Estimated by a model fitted to DFT

Mg2NF (001) (I41/amd) deposited on Ge (110) (Fd-3m) / surrogate r2SCAN+rVV10 / work per unit area to separate the interface into two free surfaces: 0.88 J m-2
Ru (10-11) (P63/mmc) deposited on RbAlF4 (100) (P4/mbm) / surrogate r2SCAN+rVV10 (remark: this method failed a lab check: work of separation) / work per unit area to separate the interface into two free surfaces: 0.52 J m-2
Al (111) (Fm-3m) deposited on PrMg (111) (Pm-3m) / surrogate r2SCAN+rVV10 / work per unit area to separate the interface into two free surfaces: 2.23 J m-2
Ce2N2Se (01-11) (P-3m1) deposited on MgTe (11-20) (P63mc) / surrogate r2SCAN+rVV10 / work per unit area to separate the interface into two free surfaces: 0.57 J m-2
BaAg2 (112) (Imma) deposited on CuGaS2 (110) (I-42d) / surrogate r2SCAN+rVV10 (remark: this method failed a lab check: work of separation) / work per unit area to separate the interface into two free surfaces: 1.34 J m-2
Pm-3m SrMg(100) on F-43m ZnSe(110) / surrogate r2SCAN+rVV10 (remark: this method failed a lab check: work of separation) / work per unit area to separate the interface into two free surfaces: 1.22 J m-2
ZnFe2O4 (100) (Fd-3m) deposited on SrHfO3 (010) (Pnma) / surrogate r2SCAN+rVV10 / work per unit area to separate the interface into two free surfaces: 2.26 J m-2
TiSi2 (010) (Cmcm) deposited on LaPb3 (111) (Pm-3m) / surrogate r2SCAN+rVV10 / work per unit area to separate the interface into two free surfaces: 2 J m-2
Al (100) (Fm-3m) deposited on SrY2O4 (001) (Pnma) / surrogate r2SCAN+rVV10 (remark: this method failed a lab check: work of separation) / work per unit area to separate the interface into two free surfaces: 1.3 J m-2
P4/mmm FePt(001) on Pnma ThS2(100) / surrogate r2SCAN+rVV10 (remark: this method failed a lab check: work of separation) / work per unit area to separate the interface into two free surfaces: 2.73 J m-2
Cr3C2 (001) (Pnma) deposited on HoTe (100) (Fm-3m) / surrogate r2SCAN+rVV10 / work per unit area to separate the interface into two free surfaces: 2.27 J m-2
Y2C (0001) (R-3m) deposited on SnF3 (111) (Fm-3m) / surrogate r2SCAN+rVV10 (remark: this method failed a lab check: work of separation) / work per unit area to separate the interface into two free surfaces: 4.39 J m-2
NbAs (001) (I41md) deposited on ZnGeP2 (100) (I-42d) / surrogate r2SCAN+rVV10 (remark: this method failed a lab check: work of separation) / work per unit area to separate the interface into two free surfaces: 3.29 J m-2
IrSi (010) (Pnma) deposited on GaSb (110) (F-43m) / surrogate r2SCAN+rVV10 (remark: this method failed a lab check: work of separation) / work per unit area to separate the interface into two free surfaces: 1.89 J m-2
I4/mmm Bi2O2Te(103) on P-4m2 AlInAs2(100) [zincblende (110)] / surrogate r2SCAN+rVV10 / work per unit area to separate the interface into two free surfaces: 0.9 J m-2
TaB (001) (Cmcm) deposited on Ni3C (10-14) (R-3c) / surrogate r2SCAN+rVV10 / work per unit area to separate the interface into two free surfaces: 5.16 J m-2
TaNi2 (112) (I4/mmm) deposited on Pd4S (110) (P-421c) / surrogate r2SCAN+rVV10 / work per unit area to separate the interface into two free surfaces: 4.9 J m-2
V3B4 (112) (Immm) deposited on Ag2BaSnSe4 (010) (I222) / surrogate r2SCAN+rVV10 (remark: this method failed a lab check: work of separation) / work per unit area to separate the interface into two free surfaces: 1.63 J m-2
HfO2 (111) (Fm-3m) deposited on BaHCl (001) (P4/nmm) / surrogate r2SCAN+rVV10 / work per unit area to separate the interface into two free surfaces: 0.57 J m-2
Im-3m W(100) on Fm-3m TiC(100) / surrogate r2SCAN+rVV10 / work per unit area to separate the interface into two free surfaces: 6.16 J m-2
ZrH2 (101) (I4/mmm) deposited on ErSb (100) (Fm-3m) / surrogate r2SCAN+rVV10 / work per unit area to separate the interface into two free surfaces: 1.49 J m-2
NiAs (10-10) (P63/mmc) deposited on Pd3S (001) (Cmcm) / surrogate r2SCAN+rVV10 / work per unit area to separate the interface into two free surfaces: 2.19 J m-2
VIr3 (111) (Pm-3m) deposited on Hf2Si (001) (I4/mcm) / surrogate r2SCAN+rVV10 / work per unit area to separate the interface into two free surfaces: 5.18 J m-2
Au (111) (Fm-3m) deposited on CaMoO4 (101) (I41/a) / surrogate r2SCAN+rVV10 (remark: this method failed a lab check: work of separation) / work per unit area to separate the interface into two free surfaces: 0.57 J m-2